Estimates, from a fitted model

# ML-estimated Debye temperature [K]; ML-estimated thermal conductivity [W/(m K)]; ML-estimated polycrystalline bulk modulus [GPa]
Cd0.9Co0.1O | 317 4.01 140
Sr0.37Ca0.63PPd3 | 229 15.3 113
SiHfCo | 386 6.3 180
Au0.9Ru0.1 | 158 33.9 163
Na6Sb16Au7 | 149 8.5 39.9
LiSi3Rh | 466 15.3 115
Y(Ge3Ru)4 | 379 2.95 134
LuMn2 | 295 5.6 91